Estimated by a model fitted to DFT

Q: What does ML-HSE06 give for Ag on the Hf site next to an O interstitial in polar orthorhombic HfO2 in Pca21?
A: The reaction energy gain for Ag_Hf(-1) + O_i(0) → Ag_Hf–O_i(-1) is 1.08 eV.